Output of a DFT surrogate (not simulated directly):

With ML-DFT-r2SCAN, we obtain for SrZr4 [I4/mmm] a bulk resistivity at room temperature of 71 uOhm cm.